Estimated by a model fitted to DFT

alpha-quartz SiO<sub>2</sub>, substitutional calcium on the silicon site paired with oxygen on the silicon site by ML-estimated DFT-HSE06 (remark: shallow levels aren't counted) -> E<sub>CBM</sub> - E(−1/0) 5.17 eV